{"formula": "Ru6SbH2", "sg": "P2221", "xc": "ML-r²SCAN", "shear modulus [GPa]": 139}
{"formula": "In0.1875Ga0.8125As0.5625P0.4375/GaAs0.5625P0.4375 heterojunction grown on In0.25Ga0.75As(001)", "xc": "ML-HSE06 with spin–orbit coupling", "remark": "this method failed a lab check", "conduction band offset ΔEc (positive if lower in In0.1875Ga0.8125As0.5625P0.4375) [eV]": 0.16}
{"formula": "Fe2PbN2O8F2", "sg": "C2/m", "xc": "ML-r2SCAN+U", "average electron effective mass [m_e]": 7.0}
{"formula": "(10-10)-oriented CoK2C2 surface", "sg": "P-3m1", "xc": "an ML model of the study of adsorption in HSE06 (starting from r2SCAN+rVV10's structures)", "HSE06-calculated hydrogen adsorption energy ΔE_H [eV]": -0.09}
{"formula": "N in Cu at 400 K", "xc": "ML-r²SCAN", "grain-boundary segregation free energy ΔG_seg [eV]": -0.68}
{"formula": "In2CoSc6", "sg": "P-62m", "xc": "ML-r²SCAN", "compression modulus [GPa]": 71}
{"formula": "(10-1)-oriented InSc3MgTe3Se3 surface", "sg": "P-1", "xc": "ML-r2SCAN+rVV10", "ionization energy [eV]": 4.87}
{"formula": "glassy Sn-Si-K-O (cation ratio Sn:Si:K = 48:26:26)", "xc": "ML-r²SCAN", "remark": "a learned potential made the glass", "static dielectric constant ε0": 9.4}